Estimates for ideal, clean interfaces

WC(10$\bar{1}$0)/Ge(111) stack | ML-predicted r2SCAN+rVV10 (remark: this method failed a lab check: work of separation) | work of separation W$_{sep}$ 2.51 J m-2
Ni$_{2}$B(110)/Sr$_{4}$As$_{2}$O(001) stack | ML-predicted r2SCAN+rVV10 (remark: this method failed a lab check: work of separation) | work of separation W$_{sep}$ 1.64 J m-2
BaAg$_{5}$(10$\bar{1}$0)/SrF$_{2}$(111) stack | ML-predicted r2SCAN+rVV10 (remark: this method failed a lab check: work of separation) | work of separation W$_{sep}$ 0.46 J m-2
Cu(111) on NiSi(210) | ML-predicted r2SCAN+rVV10 (remark: this method has passed no lab check, and failed one on pairs that react) | work of separation W$_{sep}$ 3.12 J m-2
P-3m1 Nd2O3(01-11) on P-6m2 GaSe(0001) | ML-predicted r2SCAN+rVV10 | work of separation W$_{sep}$ 0.37 J m-2
Pm-3m CuAu3(100) on P42/mnm RuO2(100) | ML-predicted r2SCAN+rVV10 | work of separation W$_{sep}$ 1.69 J m-2
BaPd(010)/CsS(011) stack | ML-predicted r2SCAN+rVV10 (remark: this method failed a lab check: work of separation) | work of separation W$_{sep}$ 0.4 J m-2
TmAu(100)/V$_{2}$AlC(0001) stack | ML-predicted r2SCAN+rVV10 | work of separation W$_{sep}$ 3.62 J m-2
SrN$_{6}$(011)/SrZn$_{2}$As$_{2}$(10$\bar{1}$1) stack | ML-predicted r2SCAN+rVV10 | work of separation W$_{sep}$ 0.34 J m-2
ZnSe(100)/Rb$_{2}$Se$_{3}$(010) stack | ML-predicted r2SCAN+rVV10 | work of separation W$_{sep}$ 0.57 J m-2
Ag(001) on CaMoO$_{4}$(001) | ML-predicted r2SCAN+rVV10 (remark: this method failed a lab check: a work of adhesion's change between two substrates) | work of separation W$_{sep}$ 0.54 J m-2
AgInSe$_{2}$(110)/cubic CdSe(110) stack | ML-predicted r2SCAN+rVV10 | work of separation W$_{sep}$ 0.85 J m-2